Output of a DFT surrogate for possibly hypothetical materials.

## Ni2In3(01-11) [P-3m1] with a Sb(0001) [R-3m] overlayer, lattice match 3
ML-r2SCAN+rVV10 results
remark: this method failed a lab check
separation work: 1.0 J m⁻²

## Pm-3m BaSnO3(100) on Cm B4C(010), fit 2
ML-r2SCAN+rVV10 results
remark: this method failed a lab check
separation work: 3.2 J m⁻²